potassium bismuth sulfide (space group C2/c) was studied in ML-r²SCAN+rVV10, where its modulus of rigidity (G) equals 12.0 GPa.
Within ML-r2SCAN, La₃Si₂Ti (space group Immm) is found to have a modulus of rigidity (G) of 31.5 GPa.